- K(110)/orthorhombic perovskite-type LaGaO3(120) interface: ML-r2SCAN+rVV10 (remark: this method failed a lab check) interface separation energy 0.78 J/m^2
- Cu(001)/TiO2-terminated cubic perovskite-type BaTiO3(001) interface: ML-r2SCAN+rVV10 (remark: this method failed a lab check) interface separation energy 1.39 J/m^2